Machine-learning estimates, not calculations

estimated r2SCAN+rVV10 gives Pnma Ni2Ge(100) on I222 Ag2BaSnSe4(001) (remark: this method failed a lab check: work of separation) a work of separation per unit area of 1.1 J m⁻². estimated r2SCAN+rVV10 gives Pnma Pt2Ge3(100) on Pm-3n W(111) a work of separation per unit area of 5 J m⁻². estimated r2SCAN+rVV10 gives orthorhombic Cu<sub>3</sub>Al (100) on cubic YZn (100) a work of separation per unit area of 2.7 J m⁻². estimated r2SCAN+rVV10 predicts that I4/mmm TiAl3(101) on P21/c TaON(100) (remark: this method failed a lab check: work of separation) has a work of separation per unit area of 2.5 J m⁻². estimated r2SCAN+rVV10 predicts that rhombohedral NaErS<sub>2</sub> (10-14) on cubic CsPbCl<sub>3</sub> (110) has a work of separation per unit area of 0.4 J m⁻². estimated r2SCAN+rVV10 gives the ZrSiO<sub>4</sub> (100) (zircon structure)–Pt (111) interface (remark: this method failed a lab check: a work of adhesion's change between two substrates) an interface separation energy of 1 J m⁻². estimated r2SCAN+rVV10 predicts that Im-3m V(100) on P42/mnm GeO2(100) (remark: this method failed a lab check: work of separation) has a work of separation per unit area of 5.2 J m⁻². estimated r2SCAN+rVV10 predicts that cubic YbIn (100) on orthorhombic SrNbO<sub>3</sub> (010) has a work of separation per unit area of 2 J m⁻². estimated r2SCAN+rVV10 predicts that cubic TaIr<sub>3</sub> (100) on cubic MgIn<sub>2</sub>S<sub>4</sub> (100) (remark: this method failed a lab check: work of separation) has a work of separation per unit area of 2.5 J m⁻². estimated r2SCAN+rVV10 predicts that trigonal ZrTe<sub>2</sub> (0001) on trigonal CaCd<sub>2</sub>Sb<sub>2</sub> (0001) (remark: this method failed a lab check: work of separation) has a work of separation per unit area of 0.4 J m⁻². estimated r2SCAN+rVV10 gives cubic PdGa (110) on tetragonal KAlF<sub>4</sub> (001) (remark: this method failed a lab check: work of separation) a work of separation per unit area of 0.2 J m⁻². estimated r2SCAN+rVV10 gives orthorhombic Pd<sub>2</sub>B (010) on tetragonal Ni<sub>3</sub>P (100) a work of separation per unit area of 3.1 J m⁻². estimated r2SCAN+rVV10 predicts that tetragonal CoPt (101) on orthorhombic YScO<sub>3</sub> (100) (remark: this method failed a lab check: work of separation) has a work of separation per unit area of 1.4 J m⁻². estimated r2SCAN+rVV10 predicts that orthorhombic Ag<sub>3</sub>Sn (001) on rhombohedral MoB<sub>2</sub> (10-11) has a work of separation per unit area of 2.7 J m⁻². estimated r2SCAN+rVV10 predicts that P-1 HfZrO4(001) [baddeleyite (001)] on Pnma BaI2(100) has a work of separation per unit area of 0.7 J m⁻². estimated r2SCAN+rVV10 gives I4/mmm Pt2Si(101) on F-43m InP(110) (remark: this method failed a lab check: work of separation) a work of separation per unit area of 1.6 J m⁻².